Estimates, from a fitted model

For each compound: ML-estimated Young's modulus [GPa]; ML-estimated Debye θ [K]; ML-estimated volume per atom [Å³]
Co2HfSi2 (I4/mmm) is 281, 464, 13.4
Sc3GaO0.95S0.05 is 173, 467, 16.6
Ti0.9Ga0.1 is 134, 406, 17.2
Ti0.88Hf0.12N is 452, 747, 9.9
Ti0.252Zr0.028Ta0.69V0.03C is 506, 638, 10.9
Ti0.83Nb0.17C is 476, 872, 10.6
La0.24Ba0.76TiO3 is 194, 454, 12.8
Fe3.28Ge0.72N0.86 is 183, 387, 11.0
Mn3S is 144, 387, 13.2
Ca3Si0.3Ge0.7O is 107, 439, 21
Al2BaN5O2Si2Tm is 219, 555, 12.5
V0.13Al0.87 is 152, 500, 16.0
Tm0.25Sc0.75 is 76, 270, 26
Zr3Si0.3Ge0.7C2 is 278, 559, 15.0
CoGe2 is 176, 397, 14.4
H4Sr6ON2 is 80, 338, 18.7
Zr0.59Mo0.41C is 432, 700, 11.7
BSi2 is 244, 777, 13.1
B2Rh is 302, 593, 8.9
Zr0.34W0.66C is 435, 547, 11.0
AsIn2 is 53, 179, 25
NbN0.348C0.522 is 430, 600, 11.3
HoAl2C2 is 278, 585, 12.9
Ta2.7Hf0.3 is 176, 246, 18.6
NiTiZr is 96, 274, 16.8
Nb0.33Fe0.335Mg0.3183Sb0.0168 (P6_3/mmc) is 153, 376, 16.2
Ti0.7V0.3C is 476, 904, 10.0
Cl9NTi2V8 is 71, 299, 17.9
Cr0.47W0.53 (Im-3m) is 355, 450, 13.9
O2P is 43.7, 350, 13.5
Ge4Mn3NTi2 is 219, 450, 13.5
Ti0.83V0.17C is 468, 905, 10.2